According to ML-DFT-r2SCAN, trigonal ordered Ba$_{0.75}$Ca$_{0.25}$YZn (P$\bar{3}$, no. 147) has a longitudinal speed of sound of 3.19 km s⁻¹.